Properties predicted by machine learning for real and hypothetical materials (not first-principles results):

GaAlF6 [R32] was studied in ML-r2SCAN shifted to the HSE06 gap, where its predicted absorption onset energy minus bandgap equals 0.258 eV. Ca2IrGa [R3m] was studied in ML-r2SCAN+rVV10, where its absorptive part ε2 of the complex permittivity for 633 nm light equals 10.2. Ti6Cr2P2H2O19 [P-1] was studied in ML-r2SCAN+U, where its stiffness matrix element C12 equals 81 GPa. an anti-Ruddlesden–Popper Ca4Bi2O (001)/hexagonal BeS (11-20) stack was studied in ML-r2SCAN+rVV10 with HSE06 band edges, where its conduction-band edge of Ca4Bi2O above that of BeS equals -0.20 eV. A Cl_Se center in CuGa2AsSe2 [I-4m2] (in the growth that favours it most) was studied in ML-r2SCAN with HSE06 band edges (remark: further charges may be stable), where its defect formation energy at the valence band maximum (q = +1) equals 0.53 eV. YTa3S6 [P6322] was studied in ML-r2SCAN+rVV10, where its net magnetization equals 0.000 μB per atom. Within ML-r²SCAN, Ti6NiZn [Fm-3m] is found to have a largest atomic magnetic moment of 0.61 μB. Within ML-r²SCAN, CaY2SnO6 [Cc] is found to have a hole effective mass along [001] of 4.4 m₀. Mn7FeNi24Mo7W [P4/mmm] was studied in ML-r²SCAN, where its reflectance at a wavelength of 550 nm equals 62.1 %. Within ML-r2SCAN shifted to the HSE06 gap, Er2AlCoH12 [R-3m] is found to have an Abbe value of 20.9. BaSb2O4 [C2/m] (at 300 K) was studied in ML-r2SCAN+rVV10, where its phonon frequency below which 90% of the heat is carried equals 307 cm⁻¹. Within ML-HSE, VC2 [P-1] is found to have a spontaneous magnetization of 0.013 T.